The following values are all machine-learning estimates of the named functional's results, rather than calculations or measurements. Some random noise has been added.

Within estimated r²SCAN, the segregation energy (dopant energy at the best interface site minus that inside the semiconductor) for an extra oxygen atom between lattice sites at the interface between Cr and Ge (111) (remark: an idealized interface) comes to -0.9 eV.
Estimated r²SCAN puts the interfacial segregation energy for an interface between Sb and SiGe (110) containing a single vanadium interstitial (remark: an idealized interface) at about -0.74 eV.
According to estimated HSE06, the binding energy (positive if they attract) (between neutral defects) for a defect pair of Ta at a substitutional site and Cr at an interstitial site in Ge (germanium) equals 1.5 eV.
The short answer is that the estimated r²SCAN segregation energy (best interface site versus semiconductor bulk, negative values favour pile-up) for the antimony-on-Si substitution located at the SiGe (110)/LaSn3 boundary (remark: an idealized interface) is -1.7 eV.
Going by estimated HSE06, the binding energy (positive if they attract) (between neutral defects) for the complex formed by substitutional boron on the germanium site and niobium in an interstitial position in zincblende SiGe (ordered arrangement of the alloy atoms) should be 1.4 eV.
For the Cu (001)-on-RuB2 (110) interface carrying 4.6 atoms of chlorine per square nanometre (remark: this method has passed no lab check, and failed one on pairs that react), estimated r²SCAN+rVV10 gives the separation energy per unit area (after relaxation, impurity kept on the side that minimizes the energy) as 1.4 J m-2.
Estimated relaxed interfacial work of separation for the Bi (0001)/MoSi2 (110) stack with boron impurities at 3.2e14 cm⁻² between the layers (remark: not checked against measurements) (estimated r²SCAN): 0.8 J m-2.
Using estimated r²SCAN, we find that the work of separation for W2C (111) coated with Sb (0001), with sulfur at 4.8 atoms per nm² at the boundary (remark: not checked against measurements) is about 0.2 J m-2.
